Neural-network predictions for possibly hypothetical materials (not first-principles results).

FeHg7S6Cl5 (space group P-1, triclinic) | ML-r2SCAN+rVV10 | m_e*: 3.3 m₀
WO8P2 (space group C2/m, monoclinic), Ru_W | ML-r2SCAN+rVV10 with HSE06 band edges (remark: further charges may be stable) | charge-state transition level (-1/0) referenced to the VBM: 2.10 eV
β-Al1.25In0.25Ga0.5O3/β-AlIn0.5Ga0.5O3 interface, coherently strained to (001)-oriented β-Al0.25In0.25Ga1.5O3 | an ML model of a dielectric-dependent hybrid with spin–orbit coupling (remark: this method failed a lab check) | valence band offset ΔE_v (positive if lower in β-AlIn0.5Ga0.5O3): -0.21 eV
NaGaWO5 (sodium gallium tungsten oxide) (space group C2/c, monoclinic) | ML-DFT (r2SCAN) | shear modulus: 46.0 GPa
trigonal GeO2 (10-10)/rhombohedral Al4C3 (0001) interface | ML-r2SCAN+rVV10 with HSE06 band edges | valence band offset ΔE_v (positive if lower in Al4C3): -3.27 eV
KNd2CuS4 (space group Cmcm), interstitial Nd | ML-hybrid DFT (HSE06) (remark: further charges may be stable; 4f levels left out) | charge-state transition level (-1/0) referenced to the VBM: 2.10 eV
In0.875Ga0.125As0.75P0.25/InP interface, coherently strained to (001)-oriented In0.5625Al0.4375As | ML-HSE06 with spin–orbit coupling (remark: this method failed a lab check) | conduction band offset ΔE_c (positive if lower in In0.875Ga0.125As0.75P0.25): 0.34 eV
Ag-Au compound AgAu2 (space group I4/mcm, tetragonal), (101) face | ML-DFT (r2SCAN) | surface energy: 0.95 J m⁻²
Lu-Fe-Ga compound LuFe3Ga2 (space group P-3m1, trigonal), (10-12) face | ML-RPBE | energy of oxygen adsorption with the revised Perdew–Burke–Ernzerhof (RPBE) functional: -1.53 eV
MgCd3Te4 (space group Amm2), Li on Mg's site | an ML model of the study of a defect (r2SCAN+rVV10, against HSE06's band edges, with one trapped carrier's self-interaction removed) (remark: further charges may be stable) | defect formation enthalpy at mid-gap E_F under the growth conditions most favourable to the defect: 0.19 eV
sodium lutetium germanate(100) surface (space group Pnma, orthorhombic) | ML-DFT (r2SCAN) | VBM depth below vacuum: 4.95 eV
V2Ta6Se9S3 (space group Cm, monoclinic) | ML-DFT (PBEsol) | bulk modulus B: 89 GPa